- Ba₂Co₄Ge₄Sr (space group Immm): ML-r²SCAN width of hyperbolic range 0.000 eV
- ErSnW (space group Cmcm): ML-r²SCAN width of hyperbolic range 0.000 eV
- CrPt₂V (space group P4/mmm): ML-r²SCAN width of hyperbolic range 0.000 eV
- As₉Cu₇Hf₃Zr₇ (space group P6₃/mmc): ML-r²SCAN width of hyperbolic range 0.000 eV
- Ru₄ScSn₆ (space group I4̄2m): ML-r²SCAN width of hyperbolic range 0.000 eV
- Sr2Ni2GaC (space group Immm): ML-r²SCAN width of hyperbolic range 0.199 eV
- Dy₂Ge₄Ta₃ (space group Pnma): ML-r²SCAN width of hyperbolic range 0.000 eV
- Ni₄RhSi₃Y₂ (space group P4̄m2): ML-r²SCAN width of hyperbolic range 0.000 eV
- Ba₃Ga₈Sb₄Sr₃ (space group Cmm2): ML-r²SCAN width of hyperbolic range 0.000 eV
- LaAl2Si (space group Pnma): ML-r²SCAN width of hyperbolic range 0.000 eV
- Ag₃Ga₅Mg₂Ni₂Pt₅ (space group P1): ML-r²SCAN width of hyperbolic range 0.000 eV
- FeIn₂Se₄ (space group P3m1): ML-r2SCAN+rVV10 width of hyperbolic range 0.000 eV
- Bi₄Pb₈Sb₃ScSe₄ (space group I4/mmm): ML-r2SCAN+rVV10 width of hyperbolic range 0.001 eV
- C₂Ni₃S₂Ti (space group P3m1): ML-r²SCAN width of hyperbolic range 0.000 eV
- Sc3YAu4 (space group R-3m): ML-r²SCAN width of hyperbolic range 0.000 eV
- Pt₂Si₂Th (space group P4/nmm): ML-r²SCAN width of hyperbolic range 0.000 eV
- Ca₂InPt₂ (space group Cmmm): ML-r²SCAN width of hyperbolic range 0.000 eV
- C₂Ge₂Mo₃Ni (space group P2/m): ML-r²SCAN width of hyperbolic range 0.000 eV
- Pd₁₄TiV (space group P4/mmm): ML-r²SCAN width of hyperbolic range 0.000 eV
- Cu₁₀La₃Pa₂Sn₁₀ (space group C2/m): ML-r²SCAN width of hyperbolic range 0.000 eV
- CaV2Ga (space group I4/mmm): ML-r²SCAN width of hyperbolic range 0.001 eV
- Al₃Ca₂Pt₁₆Te (space group P3̄1m): ML-r²SCAN width of hyperbolic range 0.000 eV
- Au₂BaBiZr (space group P2₁/m): ML-r2SCAN+rVV10 width of hyperbolic range 0.000 eV
- As₄AuIn₂ (space group P3m1): ML-r2SCAN+rVV10 width of hyperbolic range 0.000 eV